Rough figures, taken from calculations and perturbed at random.

The binding energy (positive if they attract) (La_Hf(0) + N_O(+4) → La_Hf–N_O(+4)) obtained with approximate DFT (r2SCAN) for the complex formed by lanthanum on the hafnium site and nitrogen on the oxygen site in monoclinic HfO2 (P21/c) (remark: La_Hf–N_O(+4) may not be converged; the host may rearrange around La_Hf–N_O(+4)) is 0.80 eV.
What does approximate PBE0 give for the binding energy (positive if they attract) (Li_Be(-1) + Li_Be(0) → Li_Be–Li_Be(-1)) of the complex formed by lithium on the beryllium site and lithium on the beryllium site in wurtzite BeO (P63mc)? 0.4 eV.
Approximate hybrid DFT (HSE06) binding energy (positive if they attract) (Fermi level at mid-gap) for the complex formed by germanium on the silicon site and antisite silicon on the carbon sublattice in 4H-CSi (P63mc) (remark: Ge_Si–Si_C(0) can rearrange into a lower defect): about 0.0 eV.
Result for C on O's site next to N on O's site in alpha-quartz SiO2 (P3221), approximate hybrid DFT (HSE06) level, binding energy (positive if they attract) (Fermi level at mid-gap): 2.29 eV.
The entry for N on O's site next to Sc on Hf's site in HfO2 (Pca21) (remark: the host may rearrange around N_O–Sc_Hf(+4); N_O–Sc_Hf(+4) may not be converged; the host may rearrange around N_O(+5); N_O(+5) may not be converged) records the approximate PBE0 binding energy (positive if they attract) (N_O(+5) + Sc_Hf(-1) → N_O–Sc_Hf(+4)) as about 1.51 eV.
Within the approximate hybrid DFT (HSE06) approximation, the binding energy (positive if they attract) (Fermi level at mid-gap) for Si on C's site next to interstitial C in 4H-SiC (P63mc) (remark: Si_C–C_i(+2) has rearranged away from the named sites) takes the value about 2.35 eV.
The binding energy (positive if they attract) (N_O(+3) + Y_La(0) → N_O–Y_La(+3)) that approximate DFT (r2SCAN) assigns to the complex formed by nitrogen on the oxygen site and yttrium on the lanthanum site in hexagonal La2O3 (remark: the host may rearrange around N_O–Y_La(+3); the host may rearrange around N_O(+3); N_O(+3) may not be converged) is about 0.84 eV.
In the case of the complex formed by indium on the gallium site and oxygen on the nitrogen site in wurtzite GaN, the binding energy (positive if they attract) (Fermi level at the valence band's top) from approximate hybrid DFT (HSE06) is 0.14 eV.
Approximate PBE0 binding energy (positive if they attract) (Mg_Hf(-1) + Mg_Hf(0) → Mg_Hf–Mg_Hf(-1)) for the complex formed by magnesium on the hafnium site and magnesium on the hafnium site in monoclinic HfO2 (P21/c) (remark: the host may rearrange around Mg_Hf–Mg_Hf(-1)): about 1.13 eV.
Q: What is the approximate DFT (r2SCAN) binding energy (positive if they attract) (Ga_Sn(0) + N_O(+4) → Ga_Sn–N_O(+4)) for the complex formed by gallium on the tin site and nitrogen on the oxygen site in cassiterite (O2Sn) (remark: Ga_Sn–N_O(+4) may not be converged; N_O(+4) may not be converged; the host may rearrange around N_O(+4))? A: 3.65 eV.
The entry for the complex formed by hydrogen in an interstitial position and nitrogen in an interstitial position in monoclinic HfO2 (remark: the host may rearrange around H_i–N_i(-4); H_i–N_i(-4) may not be converged; H_i–N_i can rearrange into a lower defect; N_i(-3) can rearrange into a lower defect; the host may rearrange around N_i(-3); N_i can rearrange into a lower defect) records the approximate DFT (r2SCAN) binding energy (positive if they attract) (H_i(-1) + N_i(-3) → H_i–N_i(-4)) as -0.2 eV.
